Estimates, from a fitted model

# ML-estimated φ [eV]; ML-estimated highest phonon frequency [cm^-1]; ML-estimated formation enthalpy [eV/atom]
Ce0.94Gd0.06B6.2 is 2.7 1301 -0.55
La0.97Dy0.03B5.86 (lanthanum dysprosium boride) (Pm-3m, #221) is 2.9 1183 -0.55
MoW2Se6 (molybdenum tungsten selenide) is 5.1 338 -0.69
AlSe (aluminum selenide) is 5.4 445 -1.0
Mn0.1W0.9 (Im-3m) is 4.7 270 0.01
Tm2Ir5O13 (thulium iridium oxide) is 5.3 760 -1.6
Si0.7Ge0.3C is 5.3 876 -0.21
TlBi0.1Sb0.9Te2 is 4.8 123 -0.23
Ba0.3Sr0.7 is 2.5 107 -0.03
TlBi0.3Sb0.7S2 is 4.8 288 -0.35
PbGe1.72P0.28Te4 is 4.9 278 -0.23
La0.71Sr0.29B6 (Pm-3m) is 2.5 1175 -0.50
TeGeIn is 4.4 254 -0.28
intermetallic Tb0.4Dy0.6 is 3.0 126 -0.06
P0.99Sb0.01 is 4.3 484 -0.02
H6PdI3NO (Pc) is 5.0 2550 -0.48